Estimates, from a fitted model

ML-estimated high-frequency dielectric constant
P31 Ag2CaS4Si | 5.7
CGe | 7.3
B0.5Si0.5 | 11
SrTb2MnS5 | 6.6
BrLiO3 | 3.0
Ir2Pd3F16 | 4.3
GeSc4S8 | 6.8
Cl5GaNa2 | 2.5